A fitted model's guesses for possibly hypothetical materials (not calculations):

With ML-HSE06 + spin-orbit coupling, we obtain for the interface of InP with GaP0.125Sb0.875, pseudomorphic on InP(110) (remark: this method failed a lab check) an electron barrier from the first layer into the second of 0.41 eV. Calculations on the interface of Zn0.6875Cd0.3125S with GaAs0.875Sb0.125, pseudomorphic on GaAs(001) with ML-HSE06 + spin-orbit coupling (remark: this method failed a lab check) yield an electron barrier from the first layer into the second of 0.05 eV. Calculations on Zn0.125Mg0.875Se0.875Te0.125/AlAs0.9375P0.0625 on GaSb(001) with ML-HSE06 + spin-orbit coupling (remark: this method failed a lab check) yield an electron barrier from the first layer into the second of -0.33 eV. With ML-HSE06 + spin-orbit coupling, we obtain for the interface of In0.1875Al0.0625Ga0.75As with In0.75Al0.25As0.0625P0.9375, pseudomorphic on InP(001) (remark: this method failed a lab check) an electron barrier from the first layer into the second of 0.45 eV.